Estimates for ideal, clean interfaces

| Crystal | Functional | Remark | Work of separation W_sep [J/m^2] |
|---|---|---|---|
| Cd(0001)–C-terminated antiperovskite-structured Ti₃AlC(001) interface | ML-r²SCAN+rVV10 | this method has passed no lab check, and failed one on pairs that react | 1.7 |
| Ti(0001) on C(0001) (graphite structure) | ML-r²SCAN+rVV10 | this method failed its lab check | 1.79 |
| hexagonal Nb₄AlC₃(0001)/cubic LuRh₂(111) | ML-r²SCAN+rVV10 | - | 5.29 |
| cubic SrHg(110)/antifluorite Rh₂P(110) | ML-r²SCAN+rVV10 | - | 2.58 |
| cubic AlP(110)/cubic InSb(110) | ML-r²SCAN+rVV10 | - | 0.88 |
| CsCl-type VTc(100)/orthorhombic TiGe₂(111) | ML-r²SCAN+rVV10 | - | 4.39 |
| tetragonal V₃B₂(110)/trigonal Sm₂O₂Se(011̄1) | ML-r²SCAN+rVV10 | this method failed a lab check: work of separation | 2.67 |
| Li(110)–TiO₂(001) (anatase type) interface | ML-r²SCAN+rVV10 | this method failed a lab check: a work of adhesion's change between two substrates | 2.16 |